Machine-learning estimates, not calculations

Within ML-HSE06, a complex of Ge on the Si sublattice and a single Cl interstitial at nearest-neighbour separation in c-Si is found to have a complex binding energy for total charge 0 of -0.05 eV.

An Al_Zr substitution paired with a Zn atom occupying a Zr site in monoclinic ZrO2 (P21/c) was studied in estimated HSE06, where its binding energy (positive if they attract) (Al_Zr(-1) + Zn_Zr(0) → Al_Zr–Zn_Zr(-1)) equals 1.15 eV.

Cd on Hf's site next to Mn on Hf's site in monoclinic HfO2 (P21/c) was studied in ML-HSE06, where its pair binding energy (Cd_Hf(0) + Mn_Hf(+1) → Cd_Hf–Mn_Hf(+1)) equals 0.56 eV.

Within surrogate HSE06, the Ti-on-Mo substitution directly beside Mg occupying one Mo site in 2H-MoS2 is found to have a binding energy (positive if they attract) (Mg_Mo(-2) + Ti_Mo(-1) → Mg_Mo–Ti_Mo(-3)) of -0.37 eV.

The nearest-neighbour pair of an extra O atom between lattice sites and the O-on-As substitution in zinc-blende GaAs was studied in ML-estimated HSE06, where its reaction energy gain for O_As(-1) + O_i(0) → O_As–O_i(-1) equals 0.91 eV.

The 1NN complex of Li occupying one Hf site with the Li-on-Hf substitution in Hf0.5Zr0.5O2 in hafnia's polar orthorhombic form, with Hf and Zr in alternate (001) planes was studied in surrogate HSE06, where its complex binding energy, Li_Hf(-1) + Li_Hf(0) → Li_Hf–Li_Hf(-1) equals 1.64 eV.

Within ML-estimated HSE06, substitutional P on the Si site adjacent to the Ca_Si substitutional defect in α-quartz SiO2 (P3221) is found to have an energy gain upon Ca_Si(-1) + P_Si(+1) → Ca_Si–P_Si(0) of 1.89 eV.

Within ML-HSE06, the nearest-neighbour pair of the V_C defect and substitutional Zn on the C site in 3C-SiC (F-43m) is found to have a binding energy when E_F lies at the valence band's top of 1.06 eV.

Within ML-predicted HSE06, an extra, interstitial beryllium atom beside tellurium in place of one germanium atom in germanium is found to have a complex binding energy with E_F at the conduction band's bottom of 0.56 eV.

An extra Ni atom between lattice sites next to an extra Na atom between lattice sites in zinc-blende InP (F-43m) was studied in surrogate HSE06, where its defect-pair binding energy for Na_i(+1) + Ni_i(+1) → Na_i–Ni_i(+2) equals -0.22 eV.

Within ML-predicted HSE06, the Ca-on-Ga substitution and the Ga monovacancy side by side in β-Ga2O3 is found to have a binding energy (positive if they attract) (Ca_Ga(+1) + v_Ga(+1) → Ca_Ga–v_Ga(+2)) of 1.71 eV.

Within ML-predicted HSE06, Fe on Al's site next to Mn on Al's site in wurtzite AlN is found to have an energy released by the reaction Fe_Al(0) + Mn_Al(-1) → Fe_Al–Mn_Al(-1) of 0.29 eV.

Within surrogate HSE06, the C_Al-Sn_Al pair in α-Al2O3 is found to have a binding energy (positive if they attract) (C_Al(-1) + Sn_Al(+1) → C_Al–Sn_Al(0)) of 1.34 eV.

The Sc_Ga-N_i complex in wurtzite GaN was studied in surrogate HSE06, where its neutral-state association energy equals 0.52 eV.

Within estimated HSE06, a Na atom occupying a Ce site paired with an extra, interstitial F atom in fluorite CeO2 is found to have a fixed-charge binding energy for Na_Ce(-3) + F_i(-1) → Na_Ce–F_i(-4) of 0.19 eV.

Within ML-HSE06, the first-neighbour pair formed by Cu substituting for B and the B monovacancy in zinc-blende BN is found to have a neutral-state association energy of 1.85 eV.

Within surrogate HSE06, a Ba_Ge substitution paired with substitutional Sb on the Ge sublattice in zinc-blende SiGe (F-43m) (an ordered alloy) is found to have a charge-neutral pair binding energy of 0.77 eV.

A nearest-neighbor pair of titanium replacing a magnesium atom and carbon at a magnesium site in rock-salt MgO was studied in ML-HSE06, where its fixed-charge binding energy for C_Mg(+2) + Ti_Mg(+2) → C_Mg–Ti_Mg(+4) equals -0.56 eV.

The nearest-neighbour configuration of one Sr atom in place of a host O atom and an extra Li atom between lattice sites in tetragonal SrTiO3 was studied in ML-HSE06, where its fixed-charge binding energy (q = +6) equals -0.05 eV.

Within ML-predicted HSE06, the Ga vacancy next to substitutional Ge on the Ga site in zinc-blende GaP is found to have a stabilization energy of the pair in Ge_Ga(+1) + v_Ga(0) → Ge_Ga–v_Ga(+1) of 0.1 eV.

Within ML-HSE06, one C atom in place of a host In atom as a nearest neighbour of an extra Be atom between lattice sites in bixbyite In2O3 (Ia-3) is found to have a binding energy with the Fermi level at the conduction band's bottom of 1.51 eV.

A nearest-neighbor pair of interstitial N and a K interstitial in bixbyite Sc2O3 was studied in estimated HSE06, where its neutral-state association energy equals 3.55 eV.